A fitted model's guesses for materials that may not exist (not first-principles results)

With ML-r²SCAN+rVV10, we obtain for amorphous GaB (atomic ratio Ga:B = 52:48, mass density 1.956 g cm⁻³) (remark: a learned potential made the glass) a formation energy of 0.29 eV per atom.

With ML-r²SCAN+rVV10, we obtain for amorphous Ti–Hf–O (24 at.% Ti, 9.3 at.% Hf and 66.7 at.% O) (remark: a learned potential made the glass) a formation energy of -3.43 eV per atom.

With ML-r²SCAN+rVV10, we obtain for amorphous Al37Ta32Si27Mo4 oxide (remark: a learned potential made the glass) a formation energy of -3.02 eV per atom.

Calculations on amorphous CoNbB (atomic ratio Co:Nb:B = 61:23:16) with ML-DFT-r2SCAN (remark: a learned potential made the glass) yield a formation energy of -0.03 eV per atom.

With ML-r²SCAN+rVV10, we obtain for amorphous S oxynitride with 25% N (remark: a learned potential made the glass) a formation energy of -1.32 eV per atom.

Calculations on amorphous Hf54Al24Sc22 oxide with ML-r²SCAN+rVV10 (remark: a learned potential made the glass) yield a formation energy of -3.65 eV per atom.

With ML-r²SCAN+rVV10, we obtain for amorphous TaZrSb (atomic ratio Ta:Zr:Sb = 49:20:31) (remark: a learned potential made the glass) a formation energy of -0.15 eV per atom.

With ML-r²SCAN+rVV10, we obtain for amorphous Si–K–P–B–O (17.8 at.% Si, 10.8 at.% K, 5.4 at.% P, 4.6 at.% B and 61.4 at.% O) (remark: a learned potential made the glass) a formation energy of -2.70 eV per atom.

With ML-DFT-r2SCAN, we obtain for a-Co₅₄Ni₁₁Ta₉B₂₆ (at.%) (remark: a learned potential made the glass) a formation energy of -0.06 eV per atom.

Calculations on amorphous W–Mg–O (17.1 at.% W, 15.8 at.% Mg and 67.1 at.% O) with ML-r²SCAN+rVV10 (remark: a learned potential made the glass) yield a formation energy of -2.53 eV per atom.

Calculations on amorphous Ta–Si–La–O (20.7 at.% Ta, 6.1 at.% Si, 3.7 at.% La and 69.5 at.% O) with ML-r²SCAN+rVV10 (remark: a learned potential made the glass) yield a formation energy of -3.11 eV per atom.

With ML-r²SCAN+rVV10, we obtain for amorphous Hf–Nb–Zr–O (24.6 at.% Hf, 6.1 at.% Nb, 1.6 at.% Zr and 67.7 at.% O) (remark: a learned potential made the glass) a formation energy of -3.55 eV per atom.